Surrogate-model predictions

formula  space group  case  theory  result
4H-SiC  P6_3mc, no. 186  potassium interstitial defect next to a magnesium substitutional on silicon (K_i–Mg_Si)  ML-estimated HSE06  E_b (positive if bound) for Fermi energy at the valence band edge 0.32 eV
rhombohedral LaAlO3  -  lutetium substitutional on lanthanum next to a fluorine substitutional on oxygen (Lu_La–F_O)  surrogate HSE06  E_b (positive if bound) for F_O[+] + Lu_La[0] → (F_O–Lu_La)[+] 0.06 eV
2H-MoS2  P63/mmc  C on S's site next to La on Mo's site  surrogate HSE06  E_b (positive if bound) for Fermi energy at the conduction band edge -0.02 eV
cubic diamond (C)  -  zinc at a substitutional site next to germanium at a substitutional site (Zn_C–Ge_C)  estimated HSE06  E_b (positive if bound) for Ge_C[0] + Zn_C[+] → (Ge_C–Zn_C)[+] 1.49 eV
β-Si3N4  -  strontium substitutional on silicon next to a magnesium substitutional on silicon (Sr_Si–Mg_Si)  estimated HSE06  E_b (positive if bound) for Mg_Si[-] + Sr_Si[0] → (Mg_Si–Sr_Si)[-] 1.23 eV
baddeleyite (ZrO2)  -  yttrium substitutional on zirconium next to a molybdenum substitutional on zirconium (Y_Zr–Mo_Zr)  ML-predicted HSE06  E_b (positive if bound) for Fermi energy at mid-gap 0.55 eV
InP  -  scandium substitutional on indium next to a sodium substitutional on indium (Sc_In–Na_In)  ML-estimated HSE06  E_b (positive if bound) for Na_In[0] + Sc_In[0] → (Na_In–Sc_In)[0] 0.11 eV
ferroelectric orthorhombic HfO2  -  lutetium substitutional on hafnium next to a beryllium substitutional on hafnium (Lu_Hf–Be_Hf)  ML-predicted HSE06  E_b (positive if bound) for Be_Hf[+] + Lu_Hf[-] → (Be_Hf–Lu_Hf)[0] 1.02 eV
zinc-blende CdTe  F-43m  Ag on Cd's site next to Sb on Cd's site  ML-predicted HSE06  E_b (positive if bound) for Fermi energy at mid-gap 0.34 eV
MgO  -  hafnium substitutional on magnesium next to an aluminum substitutional on magnesium (Hf_Mg–Al_Mg)  ML-HSE06  E_b (positive if bound) for Fermi energy at the valence band edge -0.7 eV
Si  -  cobalt interstitial defect next to arsenic at a substitutional site (Co_i–As_Si)  estimated HSE06  E_b (positive if bound) for neutral defects 0.22 eV
zinc-blende SiGe  F-43m  B on Si's site next to P on Ge's site, an ordered alloy  surrogate HSE06  E_b (positive if bound) for B_Si[-] + P_Ge[+] → (B_Si–P_Ge)[0] 0.3 eV
alpha-Al2O3  -  chromium interstitial defect next to a magnesium substitutional on aluminum (Cr_i–Mg_Al)  surrogate HSE06  E_b (positive if bound) for Mg_Al[-] + Cr_i[0] → (Mg_Al–Cr_i)[-] 0.21 eV
GaP  -  hydrogen interstitial defect next to an aluminum substitutional on gallium (H_i–Al_Ga)  ML-HSE06  E_b (positive if bound) for neutral defects 0.04 eV
CaF2  Fm-3m  Cd on Ca's site next to interstitial Ni  estimated HSE06  E_b (positive if bound) for neutral defects 0.61 eV
α-quartz SiO2  P3_221, no. 154  potassium interstitial defect next to a beryllium substitutional on silicon (K_i–Be_Si)  estimated HSE06  E_b (positive if bound) for neutral defects 7.33 eV
zinc-blende GaAs  F-43m  As on Ga's site next to interstitial Be  surrogate HSE06  E_b (positive if bound) for neutral defects 1.14 eV
zircon-type HfSiO4  -  nitrogen interstitial defect next to a lanthanum substitutional on hafnium (N_i–La_Hf)  surrogate HSE06  E_b (positive if bound) for neutral defects 2.9 eV
cubic Y2O3  Ia-3, no. 206  titanium substitutional on yttrium next to a nitrogen substitutional on oxygen (Ti_Y–N_O)  ML-estimated HSE06  E_b (positive if bound) for neutral defects 2.32 eV
cubic BAs  F-43m  C on As's site next to Mg on B's site  estimated HSE06  E_b (positive if bound) for neutral defects 0.66 eV
GaSb  -  sodium interstitial defect next to a hydrogen interstitial defect (Na_i–H_i)  estimated HSE06  E_b (positive if bound) for H_i[-] + Na_i[+] → (H_i–Na_i)[0] 0.67 eV
cubic In2O3  -  indium vacancy next to a lithium substitutional on indium (V_In–Li_In)  surrogate HSE06  E_b (positive if bound) for neutral defects 1.7 eV
Ge  -  nickel interstitial defect next to a beryllium interstitial defect (Ni_i–Be_i)  surrogate HSE06  E_b (positive if bound) for Be_i[+] + Ni_i[0] → (Be_i–Ni_i)[+] 0.26 eV
monoclinic HfZrO4  Pc, no. 7  tungsten substitutional on hafnium next to a germanium substitutional on hafnium (W_Hf–Ge_Hf), an ordered alloy  ML-predicted HSE06  E_b (positive if bound) for Ge_Hf[+] + W_Hf[2+] → (Ge_Hf–W_Hf)[3+] 0.14 eV